Crystal  Symmetry  Case  Theory  Result
HgS (mercuric sulfide)  C222$_1$, No. 20  -  ML-r2SCAN  mean lattice thermal conductivity with one isotope of each element at 300 K by the Boltzmann equation in r2SCAN 0.9 W/(m K)
Li4MnSi2S7  C2/m  -  ML-r2SCAN+rVV10  mean lattice thermal conductivity with one isotope of each element at 300 K by the Boltzmann equation in r2SCAN 2.2 W/(m K)
Bi$_2$Ba$_4$Te$_2$S$_5$  P4/mbm, No. 127  calculated at 300 K  ML-r2SCAN+rVV10  isotopically pure lattice thermal conductivity 1.2 W/(m K)
LiGaS$_2$ (lithium gallium sulfide)  P3m1, No. 156  calculated at 300 K  ML-r2SCAN  isotopically pure lattice thermal conductivity 11 W/(m K)
Mg2SnSb2  P-3m1  temperature: 300  ML-r2SCAN+rVV10  mean lattice thermal conductivity with one isotope of each element at 300 K by the Boltzmann equation in r2SCAN 1.2 W/(m K)
barium potassium aluminum sulfide (Ba$_2$KAlS$_4$)  P2$_1$/c, No. 14  calculated at 300 K  ML-r2SCAN+rVV10  isotopically pure lattice thermal conductivity 0.7 W/(m K)
barium magnesium zinc arsenide (Ba$_8$MgZn$_3$As$_8$)  Ibam, No. 72  calculated at 300 K  ML-r2SCAN+rVV10  isotopically pure lattice thermal conductivity 1.1 W/(m K)
NiAg$_4$Si$_2$S$_7$  P1, No. 1  calculated at 300 K  ML-r2SCAN  isotopically pure lattice thermal conductivity 0.5 W/(m K)
La3Y2Te5F5  Cmm2  at 300 K  ML-r2SCAN  isotopically pure lattice thermal conductivity 1.9 W/(m K)
InB$_2$N$_3$  Imm2, No. 44  temperature: 300  ML-r2SCAN  mean lattice thermal conductivity with one isotope of each element at 300 K by the Boltzmann equation in r2SCAN 41 W/(m K)
barium zirconium oxide (Ba$_4$Zr$_3$O$_{10}$)  Fmm2, No. 42  -  ML-r2SCAN  mean lattice thermal conductivity with one isotope of each element at 300 K by the Boltzmann equation in r2SCAN 2.4 W/(m K)
cesium strontium phosphide (CsSr$_4$P$_3$)  P4/mmm, No. 123  -  ML-r2SCAN  mean lattice thermal conductivity with one isotope of each element at 300 K by the Boltzmann equation in r2SCAN 1.3 W/(m K)
cadmium zinc selenide (CdZn$_2$Se$_3$)  Cmc2$_1$, No. 36  -  ML-r2SCAN  mean lattice thermal conductivity with one isotope of each element at 300 K by the Boltzmann equation in r2SCAN 7 W/(m K)
Sr2TaN3  P42/n  -  ML-r2SCAN  mean lattice thermal conductivity with one isotope of each element at 300 K by the Boltzmann equation in r2SCAN 2.5 W/(m K)
ScRbP$_2$S$_7$  Pna2$_1$, No. 33  -  ML-r2SCAN  mean lattice thermal conductivity with one isotope of each element at 300 K by the Boltzmann equation in r2SCAN 0.5 W/(m K)
Co2P3O10  P-1  at 300 K  ML-r2SCAN+U  isotopically pure lattice thermal conductivity 2.4 W/(m K)